Neural-network predictions for possibly hypothetical materials:

Zn<sub>9</sub>Pd<sub>8</sub> (#71), (1 1 2) face by ML-r²SCAN => WF 4.6 eV
Ca3Sc9Ga4Fe6 (Amm2), (010) surface by ML-r²SCAN => WF 3.0 eV
SnPt<sub>5</sub>Y<sub>10</sub> (#125), (3 3 2) face by ML-r²SCAN => WF 3.3 eV
SbSe<sub>5</sub> (#63), (0 2 1) face by ML-r2SCAN+rVV10 => WF 5.0 eV